# Properties predicted by machine learning

When NaSr3NbO6 [R-3c] is calculated with ML-r2SCAN + SOC, the k-linear conduction-band spin-splitting coefficient is 0.000 eV Å.
When Na$_{2}$Au$_{2}$O(BO$_{3}$)$_{2}$ [P2$_{1}$/c] is calculated with ML-r2SCAN + SOC, the k-linear conduction-band spin-splitting coefficient is 0.000 eV Å.